Machine-learning estimates for materials that may not exist.

We ran ML-r²SCAN on LaBiO3 in R-3, no. 148 (at 300 kelvin) and found that its lattice thermal conductivity at a grain size of 100 nm is 1.73 W/m·K.
We ran ML-r2SCAN+rVV10 on LiAgSiS3 in P21/c, no. 14 (at 300 kelvin) and found that its lattice thermal conductivity at a grain size of 100 nm is 0.66 W/m·K.
We ran ML-r²SCAN on InO in Immm (at 300 K) and found that its lattice thermal conductivity at a grain size of 100 nm is 8.7 W/m·K.
When In4GeTe4 in C2/m, no. 12 (at 300 kelvin) is calculated with ML-r2SCAN+rVV10, the lattice thermal conductivity at a grain size of 100 nm is 1.06 W/m·K.
When La2SnO2S3 in Pnma (at 300 K) is calculated with ML-r²SCAN, the lattice thermal conductivity at a grain size of 100 nm is 1.60 W/m·K.
When CdIn8Hg2Te10 in Imm2, no. 44 (at 300 kelvin) is calculated with ML-r²SCAN, the lattice thermal conductivity at a grain size of 100 nm is 0.50 W/m·K.
When ordered ZnTe0.5Se0.5 in P-4m2, no. 115 (at 300 kelvin) is calculated with ML-r2SCAN+rVV10, the lattice thermal conductivity at a grain size of 100 nm is 5.9 W/m·K.
When K2CuNbS4 in Fddd (at 300 K) is calculated with ML-r2SCAN+rVV10, the lattice thermal conductivity at a grain size of 100 nm is 0.80 W/m·K.
When GdAgTeSe in P21, no. 4 (at 300 kelvin) is calculated with ML-r2SCAN+rVV10, the lattice thermal conductivity at a grain size of 100 nm is 0.69 W/m·K.
We ran ML-r²SCAN on Sm4Ge3Se3S9 in R3c, no. 161 (at 300 kelvin) and found that its lattice thermal conductivity at a grain size of 100 nm is 0.47 W/m·K.
When M′-NdTaO4 (at 300 kelvin) is calculated with ML-r²SCAN, the lattice thermal conductivity at a grain size of 100 nm is 5.0 W/m·K.
We ran ML-r²SCAN on Nd3InO6 in R-3, no. 148 (at 300 kelvin) and found that its lattice thermal conductivity at a grain size of 100 nm is 4.6 W/m·K.
We ran ML-r2SCAN+rVV10 on MgZn2Te3 in Cmc21, no. 36 (at 300 kelvin) and found that its lattice thermal conductivity at a grain size of 100 nm is 4.01 W/m·K.
When La8Si3Ge3S12O12 in R3c, no. 161 (at 300 kelvin) is calculated with ML-r²SCAN, the lattice thermal conductivity at a grain size of 100 nm is 1.06 W/m·K.
We ran ML-r²SCAN on Li2InRhO4 in Pm, no. 6 (at 300 kelvin) and found that its lattice thermal conductivity at a grain size of 100 nm is 4.9 W/m·K.
We ran ML-r²SCAN on Mg2TeO5 in Pm-3m, no. 221 (at 300 kelvin) and found that its lattice thermal conductivity at a grain size of 100 nm is 5.6 W/m·K.
When Li2Fe3AgF18 in I4/m, no. 87 (at 300 kelvin) is calculated with ML-r2SCAN+U, the lattice thermal conductivity at a grain size of 100 nm is 1.61 W/m·K.
When Nb3Cu3Ge3Se7S9 in P-1 (at 300 K) is calculated with ML-r2SCAN+rVV10, the lattice thermal conductivity at a grain size of 100 nm is 1.65 W/m·K.
When Li4P2S6 in P-3m1, no. 164 (at 300 kelvin) is calculated with ML-r²SCAN, the lattice thermal conductivity at a grain size of 100 nm is 1.54 W/m·K.
We ran ML-r²SCAN on SrAl2Ge2O8 in P-3, no. 147 (at 300 kelvin) and found that its lattice thermal conductivity at a grain size of 100 nm is 3.41 W/m·K.
When Sc2ZnS4 in Pnma, no. 62 (at 300 kelvin) is calculated with ML-r²SCAN, the lattice thermal conductivity at a grain size of 100 nm is 2.93 W/m·K.
When Ag15As3Au2S16 in I41md (at 300 K) is calculated with ML-r²SCAN, the lattice thermal conductivity at a grain size of 100 nm is 0.350 W/m·K.
When MgTiVO4 in P4122 (at 300 K) is calculated with ML-r²SCAN, the lattice thermal conductivity at a grain size of 100 nm is 10.4 W/m·K.
We ran ML-r2SCAN+rVV10 on CsHoSiS4 in P212121, no. 19 (at 300 kelvin) and found that its lattice thermal conductivity at a grain size of 100 nm is 0.87 W/m·K.
We ran ML-r²SCAN on CaLaMgNbO6 in P1, no. 1 (at 300 kelvin) and found that its lattice thermal conductivity at a grain size of 100 nm is 2.27 W/m·K.
When Ba2SrSb2 in Cmc21, no. 36 (at 300 kelvin) is calculated with ML-r2SCAN+rVV10, the lattice thermal conductivity at a grain size of 100 nm is 0.62 W/m·K.
When CoLuO3 in R-3c (at 300 K) is calculated with ML-r2SCAN+U, the lattice thermal conductivity at a grain size of 100 nm is 5.1 W/m·K.
We ran ML-r2SCAN+rVV10 on Pb5SnS6 in C2/m, no. 12 (at 300 kelvin) and found that its lattice thermal conductivity at a grain size of 100 nm is 0.97 W/m·K.
When Ni(BrO4)2·6H2O in P-3, no. 147 (at 300 kelvin) is calculated with ML-r2SCAN+rVV10, the lattice thermal conductivity at a grain size of 100 nm is 1.66 W/m·K.
We ran ML-r2SCAN+U on Ba3Gd2MoO9 in P63/mmc, no. 194 (at 300 kelvin) and found that its lattice thermal conductivity at a grain size of 100 nm is 1.28 W/m·K.
We ran ML-r2SCAN+rVV10 on MgBa2Te3 in Immm, no. 71 (at 300 kelvin) and found that its lattice thermal conductivity at a grain size of 100 nm is 1.04 W/m·K.
When Sr3AlS4F in I4/mcm (at 300 K) is calculated with ML-r²SCAN, the lattice thermal conductivity at a grain size of 100 nm is 1.06 W/m·K.